Surrogate-model predictions

At the surrogate r2SCAN+rVV10 level, a film of Os(0001) [P6₃/mmc] on Ta₅B₆(010) [Cmmm] shows an ideal work of separation (W_sep) of 6.6 J m-2.